Approximate values from a learned model for materials that may not exist.

When tetragonal CaBeSn2P4 in I-4, #82 is calculated with ML-r²SCAN and r²SCAN+rVV10, the ε(0) is 13.5. When tetragonal BaTe3 in P-42_1m, #113 is calculated with ML-r²SCANh, the ε(0) is 19.9. When orthorhombic K8Te4Pd4C3Se in Imm2, #44 is calculated with ML-r²SCAN and r²SCAN+rVV10, the ε(0) is 9.5. When rhombohedral Nd(HGeO2)3 in R3m, #160 is calculated with ML-r2SCAN meta-GGA, the ε(0) is 8.0. We ran ML-r²SCAN+U and HSE06 on Li2VO3 in P4/m and found that its ε(0) is 9.5. We ran ML-r²SCAN+U and HSE06 on monoclinic SrTiF5 in C2/c, #15 and found that its ε(0) is 6.47. We ran ML-r²SCAN+U and HSE06 on FeAl6N11 in Cmcm and found that its ε(0) is 16.9. When Li5YS4 in P-1 is calculated with ML-r²SCAN and r²SCAN+rVV10, the ε(0) is 11.7. When triclinic AlSb6PO19 in P-1, #2 is calculated with ML-r2SCAN meta-GGA, the ε(0) is 11.0. We ran ML-r²SCANh on rhombohedral GeS in R3m, #160 and found that its ε(0) is 43.4. We ran ML-r2SCAN meta-GGA on BaV2O6 in P21/c and found that its ε(0) is 35.3. We ran ML-r²SCAN and HSE06 on monoclinic AgGeO4 in C2/c, #15 and found that its ε(0) is 7.6. We ran ML-r2SCAN meta-GGA on Cs2PbGe in P2/m and found that its ε(0) is 12.9. We ran ML-r²SCAN+D4 on trigonal AlGeSe3 in P-31m, #162 and found that its ε(0) is 11.4. We ran ML-r²SCAN+U+rVV10 and HSE06 on NaMnInBr4 in P21/m and found that its ε(0) is 11.9. When tetragonal TlHI2 in P-4m2, #115 is calculated with ML-r²SCANh, the ε(0) is 19.3. We ran ML-r2SCAN meta-GGA on tetragonal C3H7N3O5 in I4/mcm, #140 and found that its ε(0) is 4.48. When rhombohedral Sc2GeI2 in R-3m, #166 is calculated with ML-r²SCAN and r²SCAN+rVV10, the ε(0) is 22.2. When orthorhombic Ba2Nb2SnSeO12 in Pmm2, #25 is calculated with ML-r2SCAN meta-GGA, the ε(0) is 19.3. We ran ML-r²SCAN+rVV10 on orthorhombic Si3H42C20Cl2O8 in Pmm2, #25 and found that its ε(0) is 3.62. When orthorhombic MgBeZnTe2S in Pna2_1, #33 is calculated with ML-r²SCAN and HSE06, the ε(0) is 8.4. We ran ML-r2SCAN meta-GGA on orthorhombic KTe2F9 in Pnnm, #58 and found that its ε(0) is 6.9. When SrYSi2BiS5O3 in P21/c is calculated with ML-r2SCAN meta-GGA, the ε(0) is 16.6. We ran ML-r²SCAN+U+rVV10 and HSE06 on triclinic SrSeO4·5H2O in P-1, #2 and found that its ε(0) is 5.73.